Compound, Space group, Functional, Result
trigonal Ca3 Ga2 In2 Pt4, "P3̄m1, #164", ML-DFT-r2SCAN, "ħω_p (intraband, unscreened) 4.7 eV"
tetragonal Ce2 K1 N3 Te2 Zn3, "I4̄c2, #120", ML-DFT-r2SCAN, in-plane (ab) electron effective mass 1.7 mₑ
monoclinic Al8 Cu1 Rh2, "C2/m, #12", ML-DFT-r2SCAN, Drude plasma energy (maximum over directions) 5.2 eV
tetragonal Mg3 Ni1 Te2, "P4/mmm, #123", ML-DFT-r2SCAN, shear wave velocity 2.0 km/s
orthorhombic ordered K₀.₂₅Na₀.₇₅Cl, "Cmmm, #65", ML-r²SCAN shifted to the HSE06 gap with spin–orbit coupling, Δn(589 nm) 0.0016
orthorhombic Co1 Hf3 Ru2, "Cmmm, #65", ML-DFT-r2SCAN, imaginary part of the dielectric constant due to interband transitions at 1.5 eV 19
orthorhombic ZrSb₂ (zirconium diantimonide), "Cmmm, #65", ML-DFT-r2SCAN, compressional wave velocity 4.5 km/s
Y2RhSn4, Amm2, ML-DFT-r2SCAN, square root of the mean-square Fermi velocity 5.5 ×10⁵ m/s